Machine-learning estimates, not calculations

{"formula": "polar orthorhombic HfO2", "case": "diffusing Mn interstitials [+2]", "xc": "estimated r2SCAN", "migration barrier [eV]": 2.72}
{"formula": "rutile GeO2", "case": "interstitial C [+4]", "xc": "ML-estimated r2SCAN", "activation energy for migration [eV]": 1.27}
{"formula": "orthorhombic NiSi", "case": "Ge on Ni moving with a neighbouring V_Ni", "xc": "estimated r2SCAN", "long-range migration barrier [eV]": 2.39}
{"formula": "BN", "case": "Ca interstitial in charge state +2, zinc-blende", "xc": "estimated r2SCAN", "migration energy [eV]": 1.77}